Surrogate-model predictions

Calculations on a Ti_Ge substitution paired with interstitial H in α-quartz GeO2 with estimated HSE06 yield a fixed-charge binding energy (q = -1) of 0.59 eV.
With ML-r2SCAN, we obtain for migration of interstitial Mn in HfZrO4 in Pc (ordered ferroelectric, charge +2) an energy barrier for diffusion (excluding formation) of 2.43 eV.
Calculations on Se(i)(-2) in hexagonal La2O3 with ML-r2SCAN yield a migration barrier of 0.97 eV.
With surrogate HSE06, we obtain for one Cl atom in an interstitial position with In at a site normally held by Zn as its nearest neighbour in zinc-blende ZnS a binding energy of the pair in charge state +1 of 0.17 eV.
With surrogate r2SCAN, we obtain for mobile interstitial Pd in the +2 charge state in InGaAs2 (ordered zinc-blende) a hopping barrier for long-range diffusion of 0.51 eV.
Calculations on Mn_Y–V_Y pair [+1] in rhombohedral YOF with surrogate HSE06 yield a hopping barrier for long-range diffusion of 3.27 eV.
Calculations on a nearest-neighbor pair of fluorine on the silicon site and bismuth in place of one silicon atom in diamond cubic Si with ML-estimated HSE06 yield a charge-neutral pair binding energy of 2.02 eV.
Calculations on Al on Sn's site next to Ca on Sn's site in rutile SnO2 with ML-predicted HSE06 yield a binding energy associated with Al_Sn(-1) + Ca_Sn(0) → Al_Sn–Ca_Sn(-1) of 0.9 eV.
With ML-estimated HSE06, we obtain for the F_O-P_O pair in monoclinic ZrO2 (remark: shallow levels aren't counted) a (0/-1) level measured from the valence band maximum of 5.2 eV.
Calculations on In on the Al site beside a Ge atom occupying an Al site in wurtzite AlN with ML-estimated HSE06 yield a fixed-charge binding energy (q = -1) of 0.17 eV.
With surrogate HSE06, we obtain for a Be_Al substitution next to N at an O site in corundum (Al2O3) a stabilization energy of the pair in Be_Al(+1) + N_O(+3) → Be_Al–N_O(+4) of 2.56 eV.
Calculations on Se replacing a Sb atom next to Te on the Sb site in zinc-blende GaSb in F-43m with ML-predicted HSE06 (remark: shallow levels aren't counted) yield a thermodynamic +2/0 level above the valence band of 0.65 eV.
Calculations on Y in place of one Hf atom next to interstitial Co in monoclinic HfO2 in P21/c with ML-HSE06 yield a stabilization energy of the pair in Y_Hf(-1) + Co_i(+1) → Y_Hf–Co_i(0) of 0.42 eV.
Calculations on the 1NN complex of Mo on the Ga sublattice with the O monovacancy in monoclinic Ga2O3 with estimated HSE06 (remark: shallow levels aren't counted) yield a transition level for +4/+3 relative to the VBM of 1.48 eV.
Calculations on the Sr_Sc-Zn_Sc pair in bixbyite Sc2O3 with ML-HSE06 yield a fixed-charge binding energy (q = 0) of 1.09 eV.
Calculations on mobile interstitial Al [-1] in Y2O3 (bixbyite) with ML-predicted HSE06 yield a migration energy of 1.33 eV.
Calculations on interstitial Cr atoms [0] in SiGe, ordered as zinc blende (the real alloy is random) with estimated HSE06 yield a long-range migration barrier of 0.76 eV.
Calculations on the nearest-neighbour pair of substitutional Sb on the Ti site and S substituting for O in rutile TiO2 in P42/mnm with ML-estimated HSE06 (remark: shallow levels aren't counted) yield a transition level for +5/+3 relative to the VBM of 1.22 eV.
With estimated HSE06, we obtain for the first-neighbour pair formed by the Sb-on-Mo substitution and La at a site normally held by Mo in bulk 2H-MoS2 a neutral complex dissociation energy of 0.72 eV.
Calculations on F on O's site next to Na on Si's site in zircon-type HfSiO4 with ML-HSE06 yield a Fermi-level-dependent binding energy at the conduction band's bottom of -0.37 eV.
Calculations on mobile interstitial Br [+1] in fluorite CaF2 with ML-estimated r2SCAN yield an energy barrier for diffusion (excluding formation) of 1.11 eV.
With ML-estimated HSE06, we obtain for As on Si's site next to interstitial Fe in α-quartz SiO2 an energy released by the reaction As_Si(+1) + Fe_i(+2) → As_Si–Fe_i(+3) of -2.31 eV.
With ML-estimated HSE06, we obtain for S on O's site next to Ti on Si's site in orthorhombic Si2N2O (remark: shallow levels aren't counted) a +2/+1 level relative to the VBM of 0.63 eV.
Calculations on the first-neighbour pair formed by one Be atom in place of a host Si atom and Re substituting for Si in β-Si3N4 with estimated HSE06 yield a binding energy (positive if they attract) (Be_Si(-2) + Re_Si(0) → Be_Si–Re_Si(-2)) of 0.3 eV.
Calculations on a Cl_i interstitial beside Mg in place of one Al atom in rhombohedral LaAlO3 with ML-HSE06 (remark: shallow levels aren't counted) yield a ε(+3/+2) − E_V of 0 eV.
With estimated HSE06, we obtain for a nearest-neighbor pair of an O interstitial and Fe on the In site in bixbyite In2O3 in Ia-3 a binding energy with the Fermi level at the host's own trapped hole's level of -0.03 eV.
With surrogate HSE06, we obtain for substitutional Re on the C sublattice next to interstitial Ni in 3C-SiC (remark: shallow levels aren't counted) a E(+2/+1) − E_VBM of 1.41 eV.
Calculations on a nearest-neighbor pair of scandium on the gallium site and hafnium in place of one gallium atom in wurtzite GaN with ML-estimated HSE06 yield a complex binding energy for total charge +1 of 0.1 eV.
Calculations on migration of interstitial Se in CdTe in F-43m (zinc-blende, charge +1) with ML-estimated r2SCAN yield a migration barrier of 0.62 eV.
Calculations on Ta occupying one B site in the first coordination shell of the Ag_B substitutional defect in h-BN with estimated HSE06 (remark: shallow levels aren't counted) yield a +1/0 level, VBM-referenced of 1.6 eV.
With surrogate r2SCAN, we obtain for Mg migration by the vacancy mechanism in ZrN in Fm-3m (rock-salt, on N's site, paired with a vacancy of N) a migration barrier of 3.79 eV.
With surrogate HSE06, we obtain for the Zn monovacancy as a nearest neighbour of Sc occupying one Ga site in InGaZnO4 in P2/m (an ordered alloy) (remark: shallow levels aren't counted) a position of the 0/-2 level above the VBM of 1.16 eV.